# Approximate values from a learned model for materials that may not exist (not simulated directly)

Calculations on a Hg0.6875Zn0.1875Cd0.125Te/CdxMg1−xTe (x = 0.875) heterostructure, (110) orientation, at the in-plane lattice constant of CdTe with ML-HSE06+SOC (remark: this method failed a lab check) yield a barrier height for electrons going from Hg0.6875Zn0.1875Cd0.125Te to Cd0.875Mg0.125Te of 0.91 eV.